Neither calculated nor measured, every value below is a machine-learned model's estimate of what the named method would find. Some random noise has been added.

We consider As on Si's site next to Re on Si's site in zinc-blende SiGe (F-43m, an ordered alloy), for which the ML-predicted HSE06 association energy (energy released on pairing) for neutral defects is 1.4 eV.
Question: For one Hf atom in an interstitial position bound to the Se4V complex in diamond cubic Si (Fd-3m), what is the interstitial binding energy (relative to the existing neutral cluster and a distant neutral interstitial, positive if bound) in ML-predicted HSE06? Answer: about 1.1 eV.
We consider a H–Zn defect pair (H_{Ge}–Zn_{i}) in diamond-cubic Ge, for which the ML-predicted HSE06 association energy (neutral defects, energy cost of separating the pair) is about 3.39 eV.
The ML-predicted HSE06 result for the E_bind (neutral defects, energy released on pairing) of S on Si's site next to Sn on Si's site in diamond cubic Si (Fd-3m) is 1.02 eV.
What does ML-predicted HSE06 give for the full dissociation energy (cost of separating the cluster into a vacancy and individual dopants, all neutral) of a monovacancy with one N and two Be substituted in its first shell in Ge? about 3.46 eV.
The entry for Ba on Si's site next to Zn on Si's site in diamond cubic Si (Fd-3m) records the ML-predicted HSE06 pairing energy (isolated defects minus complex) for neutral defects as 1.8 eV.
We report the ML-predicted HSE06 pair binding energy (isolated defects minus complex) for neutral pair from neutral constituents for the Ag<sub>i</sub>–Zr<sub>i</sub> pair in zincblende Si<sub>0.5</sub>Ge<sub>0.5</sub> (an ordered alloy) as 0.8 eV.
For reference, the ML-predicted HSE06 pair binding energy (energy released on pairing) for neutral defects for Au(Ge)–Al(i) in zincblende Si0.5Ge0.5 (#216, compositionally ordered alloy) is 2.2 eV.
The interstitial detachment energy (cost of moving the added interstitial far from the cluster, all species neutral) for one Cl atom in an interstitial position added to a vacancy decorated with two Sn on adjacent substitutional sites in Si-I, according to ML-predicted HSE06, is 3.1 eV.
The interstitial trapping energy (energy before capture minus energy after, neutral charge states throughout) that ML-predicted HSE06 assigns to the Na interstitial attached to the vacancy-centred Al4V cluster in diamond cubic Si (Fd-3m) is 0.9 eV.
ML-predicted HSE06 predicts the binding energy (positive if they attract) (between neutral defects) for C_Si–Ag_Si in silicon to be 0.5 eV.
The entry for an extra Co atom between lattice sites trapped by a dopant-vacancy complex of composition Mg4V in diamond cubic Si records the ML-predicted HSE06 interstitial trapping energy (energy before capture minus energy after, neutral charge states throughout) as about 2.36 eV.
The binding energy Eb for neutral pair from neutral constituents (> 0 is attractive) for interstitial Pd next to interstitial Pd in zinc-blende SiGe (F-43m, an ordered alloy), according to ML-predicted HSE06, is 0.77 eV.
